Estimated by a model fitted to DFT

Pnma Ir2Si(001) on P42/mnm SnO2(100)
functional: estimated r²SCAN+rVV10
remark: this method failed a lab check: work of separation
interfacial work of separation: 1.84 J/m²

LiRhO₂ (101̄4) [R3̄m] grown on Ba₂In₂O₅ (100) [Ima2]
functional: estimated r²SCAN+rVV10
interfacial work of separation: 1.8 J/m²

MnGa (001) [P4/mmm] grown on TaNi₃ (010) [Pmmn]
functional: estimated r²SCAN+rVV10
interfacial work of separation: 4.5 J/m²

TiAlN₂ (001) [P4/mmm] [rock salt (100)] grown on TiAl (001) [P4/mmm]
functional: estimated r²SCAN+rVV10
interfacial work of separation: 4.9 J/m²

PtAl (111) [P2₁3] grown on Sn (110) [I4₁/amd]
functional: estimated r²SCAN+rVV10
interfacial work of separation: 2.42 J/m²

PtO₂ (100) [Pnnm] grown on Sr₂PdO₃ (001) [Immm]
functional: estimated r²SCAN+rVV10
interfacial work of separation: 1.19 J/m²

PtSb (101̄0) [P6₃/mmc] grown on LaZn₅ (112̄1) [P6/mmm]
functional: estimated r²SCAN+rVV10
interfacial work of separation: 1.75 J/m²

TiAl (101) [P4/mmm] grown on PtCoO₂ (0001) [R3̄m]
functional: estimated r²SCAN+rVV10
interfacial work of separation: 7.37 J/m²

Cu₂CdSnTe₄ (001) [I4̄2m] grown on CuBr (100) [F4̄3m]
functional: estimated r²SCAN+rVV10
interfacial work of separation: 0.37 J/m²

Cu₃Sn (100) [Pmmn] grown on NdCd (100) [Pm3̄m]
functional: estimated r²SCAN+rVV10
interfacial work of separation: 2.32 J/m²

HfZrO₄ (101) [P1̄] [baddeleyite (-101)] grown on Ba₃P₁₄ (010) [P2₁/c]
functional: estimated r²SCAN+rVV10
interfacial work of separation: 0.77 J/m²

Na (110)/MgSiN₂ (100) interface
functional: estimated r²SCAN+rVV10
remark: this method failed its lab check
interfacial work of separation: 1.06 J/m²

SrMg (110) [Pm3̄m] grown on Ti₂Se (100) [Pnnm]
functional: estimated r²SCAN+rVV10
interfacial work of separation: 1.72 J/m²

VNi₃ (112) [I4/mmm] grown on Pt (100) [Fm3̄m]
functional: estimated r²SCAN+rVV10
interfacial work of separation: 5.01 J/m²

Pt (111) [Fm3̄m] grown on BaO (100) [Fm3̄m]
functional: estimated r²SCAN+rVV10
remark: this method failed a lab check: work of separation
interfacial work of separation: 1.15 J/m²

Pa (101) [I4/mmm] grown on Ca₂ZnN₂ (001) [I4/mmm]
functional: estimated r²SCAN+rVV10
remark: this method failed a lab check: work of separation
interfacial work of separation: 3.16 J/m²

Ti₂AlN (0001) [P6₃/mmc] grown on K₂PtS₂ (011) [Immm]
functional: estimated r²SCAN+rVV10
remark: this method failed a lab check: work of separation
interfacial work of separation: 1.77 J/m²

Cmcm TiSi2(001) on F-43m InSb(110)
functional: estimated r²SCAN+rVV10
remark: this method failed a lab check: work of separation
interfacial work of separation: 1.08 J/m²

Nb₅N₆ (101̄0) [P6₃/mcm] grown on Fe₄N (100) [Pm3̄m]
functional: estimated r²SCAN+rVV10
interfacial work of separation: 4.09 J/m²

Cu₃Au (111)/Ti-ended Ti₅Si₃ (101̄1) interface
functional: estimated r²SCAN+rVV10
remark: this method has passed no lab check, and failed one on pairs that react
interfacial work of separation: 3.3 J/m²

TaC (100) [Fm3̄m] grown on CuTe (001) [Pmmn]
functional: estimated r²SCAN+rVV10
interfacial work of separation: 0.87 J/m²

R-3 TiNb3O6(10-11) on R-3m CuInO2(11-20)
functional: estimated r²SCAN+rVV10
interfacial work of separation: 1.3 J/m²

BiVO₄ (010) [C2/c] grown on BaGeF₆ (101̄0) [R3̄m]
functional: estimated r²SCAN+rVV10
interfacial work of separation: 0.45 J/m²

Y (0001)/Si₂N₂O (110) interface
functional: estimated r²SCAN+rVV10
remark: this method failed its lab check
interfacial work of separation: 2.77 J/m²

V (100) [Im3̄m] grown on Cu₂GeTe₃ (121) [Imm2]
functional: estimated r²SCAN+rVV10
interfacial work of separation: 3.01 J/m²

I41/amd TiO2(112) on Pnma SrH2(100)
functional: estimated r²SCAN+rVV10
interfacial work of separation: 1.48 J/m²

Ti₃B₄ (001) [Immm] grown on Pt₃Si (101̄) [C2/m]
functional: estimated r²SCAN+rVV10
interfacial work of separation: 4.36 J/m²

Zr₂Ni (101) [I4/mcm] grown on In₄Se₃ (010) [Pnnm]
functional: estimated r²SCAN+rVV10
remark: this method failed a lab check: work of separation
interfacial work of separation: 1.99 J/m²

LaRhO₃ (001) [Pnma] grown on CdTe (110) [F4̄3m]
functional: estimated r²SCAN+rVV10
interfacial work of separation: 0.74 J/m²

HfC (100) [Fm3̄m] grown on RbO (013) [Immm]
functional: estimated r²SCAN+rVV10
remark: this method failed a lab check: work of separation
interfacial work of separation: 0.27 J/m²

Co (111) [Fm3̄m] grown on InPS₄ (100) [I4̄]
functional: estimated r²SCAN+rVV10
remark: this method failed a lab check: work of separation
interfacial work of separation: 1.76 J/m²

Ni₃Sn₄ (100) [C2/m] grown on Mo₃Te₄ (101̄1) [R3̄]
functional: estimated r²SCAN+rVV10
interfacial work of separation: 1.47 J/m²